Estimated by a model fitted to DFT

monoclinic HfO2 (P21/c, no. 14), pair made of a substitutional Al impurity at the Hf site and a substitutional P impurity at the Hf site by ML-predicted HSE06 hybrid DFT → pairing energy for Fermi level at the host's own trapped hole's level (isolated defects minus complex) 0.68 eV
wurtzite BeO (P63mc), Ba on Be's site next to a vacancy of Be by estimated HSE06 hybrid DFT → pairing energy for neutral pair from neutral constituents (isolated defects minus complex) 3.05 eV
4H-SiC (P63mc, no. 186), pair made of a substitutional Te impurity at the C site and interstitial F by ML-predicted HSE06 hybrid DFT → pairing energy for (Te_C–F_i)^••• formed from Te_C^•• + F_i^• (isolated defects minus complex) -0.42 eV
theta-Al2O3, pair made of a substitutional B impurity at the Al site and a substitutional Hf impurity at the Al site by surrogate HSE06 hybrid DFT → pairing energy for (B_Al–Hf_Al)′ formed from B_Al^× + Hf_Al′ (isolated defects minus complex) 0.77 eV